- amorphous (SiO2)0.798(TiO2)0.138(Al2O3)0.043(B2O3)0.021: ML-DFT (r2SCAN) (remark: a learned potential made the glass) static dielectric constant 4.70
- amorphous (Al2O3)0.5(Ga2O3)0.5: ML-DFT (r2SCAN) (remark: a learned potential made the glass) static dielectric constant 10.0
- amorphous Ge36Sb14Te15Se35: ML-DFT (r2SCAN) (remark: a learned potential made the glass) static dielectric constant 25.9
- amorphous (Al2O3)0.399(HfO2)0.364(WO3)0.238: ML-DFT (r2SCAN) (remark: a learned potential made the glass) static dielectric constant 11.5
- amorphous (HfO2)0.581(MgO)0.302(Lu2O3)0.117: ML-DFT (r2SCAN) (remark: a learned potential made the glass) static dielectric constant 16.5
- amorphous (SnO2)0.543(SiO2)0.301(B2O3)0.156: ML-DFT (r2SCAN) (remark: a learned potential made the glass) static dielectric constant 8.3
- amorphous (La2O3)0.527(ZnO)0.382(ZrO2)0.092: ML-DFT (r2SCAN) (remark: a learned potential made the glass) static dielectric constant 24.2
- amorphous In47Mg28Sn14Ge11 oxide: ML-DFT (r2SCAN) (remark: a learned potential made the glass) static dielectric constant 13.8
- amorphous In43Te13Se44: ML-DFT (r2SCAN) (remark: a learned potential made the glass) static dielectric constant 19.1
- amorphous Ge13Te46Se4S37: ML-DFT (r2SCAN) (remark: a learned potential made the glass) static dielectric constant 17.1
- amorphous Au50P46Sn4 oxide: ML-DFT (r2SCAN) (remark: a learned potential made the glass) static dielectric constant 10.2
- amorphous Ti63P37 oxide: ML-DFT (r2SCAN) (remark: a learned potential made the glass) static dielectric constant 15.2
- amorphous Al82Zr11Si7 oxide: ML-DFT (r2SCAN) (remark: a learned potential made the glass) static dielectric constant 9.6
- amorphous (SiO2)0.761(Ga2O3)0.087(GeO2)0.152: ML-DFT (r2SCAN) (remark: a learned potential made the glass) static dielectric constant 4.66
- amorphous (HfO2)0.96(SiO2)0.04: ML-DFT (r2SCAN) (remark: a learned potential made the glass) static dielectric constant 18.5
- amorphous P44Se3S53: ML-DFT (r2SCAN) (remark: a learned potential made the glass) static dielectric constant 7.00
- amorphous Al64Bi25Y11 oxide: ML-DFT (r2SCAN) (remark: a learned potential made the glass) static dielectric constant 13.8
- amorphous (SrO)0.46(HfO2)0.34(SiO2)0.2: ML-DFT (r2SCAN) (remark: a learned potential made the glass) static dielectric constant 12.5
- amorphous Zr0.45Al0.25Hf0.19Y0.11O1.511N0.206: ML-DFT (r2SCAN) (remark: a learned potential made the glass) static dielectric constant 19.9
- amorphous Ge27Si18Te55: ML-DFT (r2SCAN) (remark: a learned potential made the glass) static dielectric constant 18.6
- amorphous Ga0.64B0.36O0.462N0.692: ML-DFT (r2SCAN) (remark: a learned potential made the glass) static dielectric constant 10.4
- amorphous (ZnO)0.704(Y2O3)0.117(GeO2)0.179: ML-DFT (r2SCAN) (remark: a learned potential made the glass) static dielectric constant 13.6
- amorphous Y67Mg29Ti4 oxide: ML-DFT (r2SCAN) (remark: a learned potential made the glass) static dielectric constant 17.1
- amorphous As9Sb5S86: ML-DFT (r2SCAN) (remark: a learned potential made the glass) static dielectric constant 6.49